Neural-network predictions for possibly hypothetical materials (not calculations)

Calculations on K<sub>3</sub>Mg<sub>2</sub>S<sub>2</sub>Cl<sub>6</sub> (I4<sub>1</sub>/amd) with ML-r²SCAN+rVV10 shifted to the HSE06 gap yield an ideal solar cell efficiency for a 0.5 μm thick absorber with direct absorption only of 2 %.
Calculations on BiMoSbO6 (P312) with ML-r²SCAN+U yield a predicted band gap with SOC of 0.7 eV.
Calculations on Zr<sub>6</sub>N<sub>5</sub>Ni (P-1) with ML-r²SCAN yield a net spin moment of 0.00 μ_B/atom.
With ML-HSE06 with spin–orbit coupling, we obtain for an aluminum phosphide/Hg<sub>0.3125</sub>Zn<sub>0.6875</sub>S<sub>0.125</sub>Se<sub>0.875</sub> heterostructure (substrate: GaAs(001)) a predicted E<sub>g</sub>(AlP) of 1.9 eV.
With ML-r²SCAN+rVV10, we obtain for cobalt aluminide (110)/silica (0001) (quartz type) an equilibrium interfacial distance d<sub>0</sub> of 3.4 angstrom.
With ML-r²SCAN, we obtain for Ni<sub>2</sub>Sn (Cmcm) a P(E<sub>F</sub>) of -7 %.
Calculations on CH<sub>4</sub>BaN<sub>6</sub>O<sub>4</sub> (P-1) with ML-r²SCAN+rVV10 shifted to the HSE06 gap yield a refractive index in the long-wavelength limit of 1.8.
Calculations on Rb<sub>7</sub>Ba<sub>3</sub>Li<sub>14</sub>In<sub>2</sub>Sb<sub>11</sub> (P31m) with ML-r²SCAN+rVV10 and r²SCAN yield an intensity of the strongest IR band of 1548 km/mol.